Machine-learning estimates, not calculations

We ran ML-estimated r2SCAN+rVV10 on K(110) deposited on Re-terminated ReB2(0001) (remark: this method has passed no lab check, and failed one on pairs that react) and found that its W_sep is 1.1 J/m2.
When the antifluorite Ir2P(110)/cubic LaRh2(110) interface is calculated with ML-estimated r2SCAN+rVV10, the W_sep is 3.8 J/m2.
When the tetragonal Mo2B(101)/cubic Sc3InN(100) interface is calculated with ML-estimated r2SCAN+rVV10, the W_sep is 3.5 J/m2.
When the orthorhombic BiF3(100)/cubic SrO(100) interface is calculated with ML-estimated r2SCAN+rVV10, the W_sep is 0.9 J/m2.
We ran ML-estimated r2SCAN+rVV10 on the tetragonal ZnCN2(110)/cubic KZnF3(110) interface and found that its W_sep is 0.6 J/m2.
We ran ML-estimated r2SCAN+rVV10 on Ti(0001) deposited on Pd2Si(10−11) (remark: this method has passed no lab check, and failed one on pairs that react) and found that its W_sep is 4 J/m2.
When the cubic CoO(100)/monoclinic BaBiO3(010) interface is calculated with ML-estimated r2SCAN+rVV10, the W_sep is 1.2 J/m2.
When the cubic AlAs(111)A/cubic InP(111)B interface is calculated with ML-estimated r2SCAN+rVV10, the W_sep is 2.4 J/m2.